* V3Hf2TlO12 [R-3c, #167]: ML-r2SCAN integrated IR intensity (strongest peak) 8762 km/mol
* MgSrBaAsP [Cmc2_1, #36]: ML-r²SCAN+rVV10 and r²SCAN integrated IR intensity (strongest peak) 402 km/mol
* NaSr3NbO6 [R-3c]: ML-r2SCAN integrated IR intensity (strongest peak) 2169 km/mol
* Th2Mg2BaO7 [C2/c, #15]: ML-r2SCAN integrated IR intensity (strongest peak) 1354 km/mol